Estimates from a network trained on simulations for real and hypothetical materials.

| formula | symmetry | case | functional | remark | result |
|---|---|---|---|---|---|
| NaInSe2 | R-3m | (10-11) surface | ML-r2SCAN+rVV10 | - | surface energy 0.53 J/m² |
| intermetallic CuNi3PtRh | P3m1, trigonal | - | ML-DFT (r2SCAN) | - | shear modulus 93 GPa |
| intermetallic Ru4Al3 | Im-3m, cubic | - | ML-DFT (r2SCAN) | - | formation energy -0.50 eV per atom |
| Hg3Cd3P4 | Pmm2 | (110) surface | ML-DFT (PBEsol) | - | surface energy 0.41 J/m² |
| Pb(001) deposited on Ca-terminated CaZrO3(010) | - | - | ML-r2SCAN+rVV10 with HSE06 band edges | - | electron barrier 2.24 eV |
| 4H-SiC(000-1) covered by V3Sb | - | - | ML-DFT (r2SCAN) | - | interface energy 1.83 J/m² |
| amorphous Nb44W37La19 oxide | - | - | ML-r2SCAN with HSE06's shift | a learned potential made the glass; this method failed a lab check | estimated Tauc gap 4.23 eV |
| Cr3NiN | Cmcm | - | ML-DFT (PBEsol) | - | estimated band gap 0.00 eV |
| Ga3GeSbAs2 | Imm2, orthorhombic | - | ML-DFT (r2SCAN) | - | electronic permittivity by r2SCAN 14.4 |
| non-crystalline Ca–Ge–In–Ta–O (24 at.% Ca, 8.7 at.% Ge, 4.6 at.% In, 4.1 at.% Ta and 58.6 at.% O) | - | - | ML-r2SCAN+rVV10 | a learned potential made the glass | Young's modulus 79 GPa |
| GaSb/InAlAs (6.25% In) heterostructure on GaAs(001) | - | - | ML-HSE06 + SOC | this method failed a lab check | hole barrier from the first layer into the second 1.67 eV |
| non-crystalline Ta–La–Zn–O (18.3 at.% Ta, 12 at.% La, 3 at.% Zn and 66.7 at.% O) | - | - | ML-r2SCAN with HSE06's shift | a learned potential made the glass; this method failed a lab check | estimated Tauc gap 4.97 eV |
| β-Al0.75In0.5Ga0.75O3/β-AlIn0.5Ga0.5O3 heterostructure on β-Al0.25Ga1.75O3(010) | - | - | an ML model of a dielectric-dependent hybrid + SOC | this method failed a lab check | hole barrier from the first layer into the second 0.09 eV |
| Al3Sc(111) deposited on Mo2N(100) | - | - | ML-r2SCAN+rVV10 | this method failed a lab check | work of separation 2.99 J/m² |
| amorphous Si54Mg46 oxynitride with 50% N | - | - | ML-r2SCAN+rVV10 | a learned potential made the glass | Young's modulus 153 GPa |
| LuFe2SiC | Cmcm, orthorhombic | neutral Si-site vacancy, in the silicon-rich limit | ML-DFT (r2SCAN) | - | formation energy 3.23 eV |